amorphous arsenic-antimony-tellurium (12 at.% As, 10 at.% Sb and 78 at.% Te) by ML-r2SCAN with HSE06's shift (remark: a learned potential made the glass; this method failed a lab check) -> estimated Tauc gap 0.52 eV
LaAuTe2 in Pnnm, No. 58 by ML-r2SCAN+rVV10 -> mean electron mass 0.42 m_e